Dy on Cd's site in CdBeTe2 (I-42d) (in the growth that favours it most) was studied in ML-r2SCAN+rVV10 with HSE06 band edges (remark: further charges may be stable), where its E_form (EF at midgap) equals 1.8 eV.